an ML model of a learned potential predicts that a-Si–Al–La–O (21.1 at.% Si, 12.2 at.% Al, 2.5 at.% La and 64.2 at.% O) has a density of 2.68 g/cm³. ML-DFT (r2SCAN) predicts that YNi on AlGaN2(10-10) has an interface energy of -0.36 J/m². ML-HSE06 + SOC predicts that the InxGa1−xP (x = 0.4375)/In0.1875Al0.125Ga0.6875Sb heterojunction on GaAs(110) (remark: this method failed a lab check) has a hole barrier from the first layer into the second of -1.63 eV. an ML model of the study of a defect (r2SCAN, against HSE06's band edges) gives interstitial Co in InGa2AlO6 (C2/c) (remark: further charges may be stable) a defect's formation energy in mid-gap, under the growth that favours it of 1.09 eV. an ML model of a dielectric-dependent hybrid + SOC predicts that the CaxPb1−xTiO3 (x = 0.5)/SrHfxSn1−xO3 (x = 0.5) heterojunction on NaNbO3(001) (remark: this method failed a lab check) has an electron barrier from the first layer into the second of 2.67 eV. ML-DFT (r2SCAN) gives Pt3Ta2Se8 (Pbam) a mean lattice thermal conductivity with one isotope of each element at 300 K by the Boltzmann equation in r2SCAN of 8.4 W/(m K). ML-DFT (r2SCAN) predicts that YTm2Mg14Si5Ag2 (Cmcm) has a formation energy of -0.26 eV per atom. ML-r2SCAN+rVV10 gives Fe3O4 (100) on top of InSe (0001) (P63/mmc) (remark: this method failed a lab check) a work of separation of 0.41 J/m². ML-r2SCAN with HSE06 band edges predicts that the Ge (100)–V3Sb interface (remark: this method failed a lab check) has an electron barrier of 0.59 eV. ML-HSE06 + SOC predicts that the InxGa1−xAs (x = 0.875)/InAs1−xPx (x = 0.9375) heterojunction on AlSb(110) (remark: this method failed a lab check) has a hole barrier from the first layer into the second of 0.26 eV. ML-hybrid DFT (HSE06) gives the (1 1 0) surface plane of TiScCuO4 (I4mm) (from the bulk band edges) an ionization potential of 5.58 eV. ML-r2SCAN+rVV10 predicts that the (1 1 0) surface plane of Cd2ScLiTe4 (P21/m) has an ionization potential of 5.40 eV. ML-DFT (r2SCAN) gives HfCoYN3 (Pc) (temperature: 300) a mean lattice thermal conductivity with one isotope of each element at 300 K by the Boltzmann equation in r2SCAN of 9.0 W/(m K). ML-r2SCANh gives BiNiY (F-43m) a predicted band gap of 0.56 eV. ML-DFT (r2SCAN) predicts that a-Si–La–O–N (20.4 at.% Si, 16.7 at.% La, 57.3 at.% O and 5.7 at.% N) (remark: a learned potential made the glass) has a formation energy of -3.15 eV/atom. ML-vdW-DF3-opt2 predicts that Y4GeTe3 (Cmmm) has a predicted band gap of 0.00 eV. ML-DFT (r2SCAN) predicts that hydrogen in tantalum at 650 K has a free energy of segregation to grain boundaries of -0.61 eV. ML-r2SCAN+rVV10 with HSE06 band edges gives monolayer Bi2Se3 on Au(111) (remark: this method failed a lab check) an electron barrier of -0.69 eV. ML-hybrid DFT (HSE06) predicts that the (2 1 -1) surface plane of Al4Be6B6O21 (C2) (from the bulk band edges) has an ionization potential of 8.97 eV. ML-r2SCAN+rVV10 predicts that Ag2Ti8N (C2/m) has a formation energy of -0.37 eV per atom. ML-hybrid DFT (HSE06) gives ULaK2Te4 (P2/m) a predicted band gap of 1.15 eV. ML-DFT (r2SCAN) predicts that In4V9Al2 (R-3c) has a plasma frequency of 1.47 eV. ML-r2SCAN+rVV10 gives a-Si–Sr–P–O (21.1 at.% Si, 6.9 at.% Sr, 6.6 at.% P and 65.5 at.% O) (remark: a learned potential made the glass) a density of 2.78 g/cm³. ML-DFT (r2SCAN) predicts that a-In–Ge–Sn–O (23.9 at.% In, 9.3 at.% Ge, 4.1 at.% Sn and 62.7 at.% O) (remark: a learned potential made the glass) has a static dielectric constant of 14.2.